{"formula": "81HfO2–9.5Y2O3–6.5Nb2O5–3La2O3 glass (mol%)", "xc": "ML-r2SCAN+rVV10", "remark": "a learned potential made the glass", "volumetric mass density [g/cm3]": 8.1}
{"formula": "Si0.53Al0.23Sc0.18Y0.06O1.24N0.35 glass", "xc": "ML-hybrid DFT (HSE06)", "remark": "a learned potential made the glass", "predicted bandgap with tail states [eV]": 4.5}